Properties predicted by machine learning for real and hypothetical materials

| Formula | Space group | Functional | Remark | Result |
|---|---|---|---|---|
| monoclinic TaAs2(100) on a cubic CaO(100) substrate | - | ML-r2SCAN+rVV10 with HSE06 band edges | this method failed a lab check | electron Schottky barrier 2.47 eV |
| crystalline Mo3ZrN4 on an amorphous HfO2 substrate, interfacial oxygen 2 nm⁻² | - | ML-r2SCAN | a learned potential made the glass | unrelaxed work of separation 3.65 J m-2 |
| Hf2Ta2VAlC4(10-18) slab | No. 194 | ML-RPBE | - | adsorption energy of atomic hydrogen at the GGA-RPBE level -0.82 eV |
| tetragonal CdZnTe2(100) [zincblende (110)] on top of tetragonal BiOI(001) | - | ML-r2SCAN+rVV10 with HSE06 band edges | - | barrier height for holes going from CdZnTe2 to BiOI 1.65 eV |